Neural-network predictions for possibly hypothetical materials (not first-principles results):

ML-r2SCAN meta-GGA run on Au₂O₄Pr (I4₁/a) finished: effective electron mass in the c direction = 4.0 m₀